- NdTe (100) (Fm-3m) on an YbSi2 (10-11) (P6/mmm) substrate, lattice match 4: ML-r2SCAN+rVV10 (remark: this method failed a lab check) W_sep 1.16 J/m²
- ML BiOBr/Au (110): ML-r2SCAN+rVV10 unrelaxed W_sep 0.45 J/m²
- Nb5Si4 (space group P63/mcm), (0001) face: ML-BEEF-vdW, on RPBE's structures ΔE_OH* (BEEF-vdW) -1.62 eV
- SrCaGe (space group P3m1), (0001) surface, from the bulk band edges: ML-r²SCAN VBM depth below vacuum 2.41 eV
- amorphous Al2O3/crystalline CuV interface, with 2 interfacial O atoms per nm²: ML-r²SCAN (remark: a learned potential made the glass; this method failed a lab check) effective work function (EWF) 4.17 eV
- C16H15N3OS (space group P-1): ML-r2SCAN+rVV10 effective mass of a hole (m*h) 9.7 mₑ
- amorphous Se0.55Ge0.34Al0.11: an ML model of a learned potential ρ 4.41 g cm⁻³
- ScAuZn4 (space group P6/mmm): ML-GGA-PBEsol ρ(300 K) 18.1 μΩ-cm
- YHf2N2 (space group P63/mmc): ML-r²SCAN rigidity modulus 116 GPa
- Ba8La6TeO18 (space group R-3), (0001) surface, from the bulk band edges: ML-HSE VBM depth below vacuum 2.52 eV
- amorphous Ti0.8Mg0.2O1.8 gate dielectric on ML MoS2: ML-r2SCAN with hybrid band edges (remark: a learned potential made the glass; this method failed a lab check) electron tunneling barrier 0.86 eV
- InGa (space group P4/mmm), (210) face: ML-r2SCAN+rVV10 surface energy per unit area 0.55 J/m²
- Imma Ca3GeO(001) on R-3m YOF(0001): ML-r2SCAN+rVV10 (remark: this method failed a lab check) W_sep 0.50 J/m²
- Fe2Ge (space group P-3m1), (10-12) surface: ML-r²SCAN surface energy per unit area 1.26 J/m²
- NaHgAsO4 (space group Cmcm), mercury self-interstitial: ML-HSE (remark: further charges may be stable) (0/+) CTL above the VBM 2.53 eV
- Cs3BiO (space group Cm), tin-for-bismuth substitution: ML-HSE (remark: further charges may be stable) (0/+) CTL above the VBM 0.28 eV